The following values are all machine-learning estimates of the named functional's results, rather than calculations or measurements. Some random noise has been added.

Question: For sodium at an interstitial site in the interfacial region of Rh2P/SiGe (110) (remark: an idealized interface), what is the segregation energy per atom (most stable interface position minus a position inside the semiconductor) in ML-predicted r2SCAN meta-GGA? Answer: about -1.0 eV.
With exchange and correlation described by ML-predicted r2SCAN meta-GGA, the dopant segregation energy (best interface site relative to the semiconductor interior, negative if the interface is preferred) for a single sulfur interstitial at the plane of contact between amorphous Zr0.9Al0.1O1.95 and Si (100) (remark: an idealized interface; a learned potential made the glass) is -2.6 eV.
Based on ML-predicted r2SCAN meta-GGA, the segregation energy (best interface site versus semiconductor bulk, negative values favour pile-up) for the PdCu3/Si (111) interface with the Fe_i defect (remark: an idealized interface) is estimated at -1.81 eV.
For the vacancy-centred S2GaV cluster in Ge, the vacancy-dopant cluster binding energy (amount by which the neutral cluster lies below all its isolated neutral parts) at the ML-predicted HSE06 hybrid DFT level of theory is 5.1 eV.
The ML-predicted HSE06 hybrid DFT data give the binding energy (positive if they attract) (between neutral defects) for a Si vacancy adjacent to an O-on-Si substitution in zincblende Si0.5Ge0.5 (ordered alloy structure) as 1.7 eV.
With ML-predicted HSE06 hybrid DFT, the binding energy (neutral defects, positive means attraction) for a H–Y defect pair (H_i–Y_Si) in zinc-blende SiGe (ordered mixed crystal) is about 1.9 eV.
ML-predicted r2SCAN meta-GGA predicts the segregation energy (best interface site versus semiconductor bulk, negative values favour pile-up) for the Ti_i defect placed at the CoSi2 (fluorite type)-on-Ge (100) interface (remark: an idealized interface) to be -3.6 eV.
If you need the binding energy (positive if they attract) (between neutral defects) for C_i-Zn_Be in bromellite (beryllium monoxide), ML-predicted HSE06 hybrid DFT gives 1.2 eV.
The ML-predicted r2SCAN+rVV10 result for the relaxed separation work of the W (110)/Hf-terminated HfB2 (0001) boundary decorated with chromium at 3.5 atoms per nm² (remark: this method has passed no lab check, and failed one on pairs that react) is 4.1 J/m2.
